# Estimates from a network trained on simulations for real and hypothetical materials

YbTlO3 in Pnma, neutral O vacancy, O-rich by ML-r²SCAN+rVV10 -> defect formation enthalpy ΔH$_f$ 2.22 eV
Y2Zn2S5 in C2/c, neutral S vacancy, S-rich by ML-r²SCAN+rVV10 -> defect formation enthalpy ΔH$_f$ 3.88 eV
F$_6$Si$_3$N in R3, neutral Si monovacancy, in the silicon-rich limit by ML-r2SCAN meta-GGA -> defect formation enthalpy ΔH$_f$ 3.73 eV
Li2GeN2 in Cmce, neutral N vacancy, N-rich by ML-r2SCAN meta-GGA -> defect formation enthalpy ΔH$_f$ 2.93 eV
PbLa$_2$TeO$_8$ in P$\bar{1}$, neutral Pb monovacancy, in the lead-rich limit by ML-r2SCAN meta-GGA -> defect formation enthalpy ΔH$_f$ 6.80 eV
B$_3$AsTe$_2$ in Immm, neutral Te monovacancy, in the tellurium-rich limit by ML-r²SCAN+rVV10 -> defect formation enthalpy ΔH$_f$ 2.57 eV
C$_{30}$H$_{22}$N$_2$ in P$\bar{1}$, neutral N monovacancy, in the nitrogen-rich limit by ML-r2SCAN meta-GGA -> defect formation enthalpy ΔH$_f$ 2.22 eV
Ag$_2$PbOS$_2$ in Cmc2$_1$, neutral Ag monovacancy, in the silver-rich limit by ML-r²SCAN+rVV10 -> defect formation enthalpy ΔH$_f$ 0.62 eV
Zr3Rh2Ga4 in P-6, neutral Rh vacancy, Rh-rich by ML-r2SCAN meta-GGA -> defect formation enthalpy ΔH$_f$ 2.41 eV
triple perovskite barium cobalt niobate, neutral Co monovacancy, in the cobalt-rich limit by ML-r²SCAN+U -> defect formation enthalpy ΔH$_f$ 4.01 eV
Zr$_8$Os$_5$Cu$_3$ in P4/mmm, neutral Os monovacancy, in the osmium-rich limit by ML-r2SCAN meta-GGA -> defect formation enthalpy ΔH$_f$ 1.65 eV
LuAgZr2O6 in C2/c, neutral O vacancy, O-rich by ML-HSE06 hybrid DFT -> defect formation enthalpy ΔH$_f$ 4.61 eV
YMn₃Al₉ in C2/m, neutral Mn monovacancy (V_Mn), Mn-rich chemical potentials by ML-r2SCAN meta-GGA -> defect formation enthalpy ΔH$_f$ 1.46 eV
Zn$_4$P$_6$N$_{12}$S in I$\bar{4}$3m, neutral Zn monovacancy, in the zinc-rich limit by ML-r2SCAN meta-GGA -> defect formation enthalpy ΔH$_f$ 5.92 eV
CuPt3 in R-3m, neutral Cu vacancy, Cu-rich by ML-r2SCAN meta-GGA -> defect formation enthalpy ΔH$_f$ 1.05 eV
CaB5C2N3 in Cmcm, neutral N vacancy, N-rich by ML-r2SCAN meta-GGA -> defect formation enthalpy ΔH$_f$ 6.47 eV